Learned estimates of DFT results for materials that may not exist (not first-principles results).

ML-hybrid DFT (HSE06) gives Co on Ca's site in CaZnSi2O6 [C2/c] (remark: further charges may be stable) an acceptor ionization energy (0/-1) of 5.24 eV.

ML-DD-RSH-CAM predicts that an O vacancy defect (VO) in Ba₂As₂TeO₉ [P1̄] (remark: further charges may be stable) has an acceptor ionization energy (0/-1) of 5.20 eV.

ML-hybrid DFT (HSE06) predicts that V on Ti's site in Al4TiO8 [C2/m] (remark: further charges may be stable) has an acceptor ionization energy (0/-1) of 2.93 eV.

ML-r2SCAN with HSE06 band edges gives Cl substituting for O (ClO) in SrGeTeO₆ [P312] (remark: further charges may be stable) an acceptor ionization energy (0/-1) of 4.06 eV.

ML-hybrid DFT (HSE06) gives a F vacancy defect (VF) in Na₂Ca₃Cu₂Ge₃F₂₆ [R3m] (remark: further charges may be stable) an acceptor ionization energy (0/-1) of 3.66 eV.

ML-DD-RSH-CAM gives Mg substituting for Y (MgY) in YScO₂Se [P2₁/m] (remark: further charges may be stable) an acceptor ionization energy (0/-1) of 0.54 eV.

ML-r2SCAN+rVV10 with HSE06 band edges gives Li substituting for Mg (LiMg) in ordered Mg₀.₅Cd₀.₅Te [R3m] (remark: further charges may be stable) an acceptor ionization energy (0/-1) of 0.19 eV.

ML-hybrid DFT (HSE06) gives Li substituting for Mg (LiMg) in MgBaTe₂ [P3m1] (remark: further charges may be stable) an acceptor ionization energy (0/-1) of 0.38 eV.